Within ML-r2SCAN, SrAu2B2 (P4/nmm) (remark: without LO-TO splitting) is found to have a highest-frequency Γ mode without LO–TO splitting of 726 cm⁻¹. lanthanum aluminum oxide glass (La0.94Al0.06O1.5) was studied in ML-r²SCAN+rVV10 (remark: a learned potential made the glass), where its mass density (ρ) equals 6.1 g/cm^3. Within ML-r²SCAN+U+rVV10, TlMnCl4 (P-1) is found to have an average electron effective mass of 2.0 m_0. a film of MgB2(0001) (P6/mmm) on NaYS2(10-14) (R-3m) was studied in ML-r²SCAN+rVV10 with HSE06 band edges (remark: this method failed a lab check), where its electron barrier height equals 1.0 eV.